Estimates, from a fitted model

For each compound: ML-estimated lattice thermal conductivity [W m⁻¹ K⁻¹]; ML-estimated Debye temperature [K]; ML-estimated highest zone-centre phonon frequency [meV]; ML-estimated volume per atom [Å³/atom]; ML-estimated bulk modulus [GPa]
SmCd₂Fe₂P₁₂Pt₂ | 5.0 420 59 16.63 131
As13Sc3Sn6Zn9 | 2.50 270 33 22.2 59
CeSn₃Pt | 2.00 200 24 24.3 84
ZnCuP | 2.14 330 37 14.87 92
NiTa₃Se₆ | 3.53 230 34 19.70 79
Na₂Yb₂GeS₆ | 1.54 240 50 23.0 39.6
EuBe₂Sb₂ | 6.6 270 53 22.7 51
Sn2In2Te5 (P-3m1) | 0.67 170 17 31.7 32.2